Estimates, from a fitted model

In what follows, the ML-estimated lattice constant c of O<sub>2</sub>SnZn (I-42d, no. 122) is taken as 8.84 Å. In what follows, the ML-estimated formation enthalpy of MgAs [P6<sub>3</sub>/mmc, no. 194] is taken as -0.59 eV/atom. In what follows, the ML-estimated E_g of H0.3Zn0.7Ge1.5Ga0.5N3 is taken as 3.16 eV. In what follows, the ML-estimated E_g of In<sub>2</sub>Pd<sub>3</sub>Se<sub>6</sub> is taken as 0.81 eV. In what follows, the ML-estimated lattice constant a of Cs3TeH (Pm-3m) is taken as 5.748 Å. In what follows, the ML-estimated E_g of AgNaAlNbO<sub>5</sub> is taken as 2.18 eV. In what follows, the ML-estimated refractive index of KCa<sub>2</sub>PdCl<sub>7</sub> is taken as 1.68. In what follows, the ML-estimated E_g of K2SnIBr5 is taken as 2.44 eV.